Surrogate-model predictions

{"formula": "zinc-blende CSi", "case": "P–K defect pair (P(Si)–K(i))", "xc": "surrogate HSE06", "binding energy (positive if they attract) (between neutral defects) [eV]": -0.51}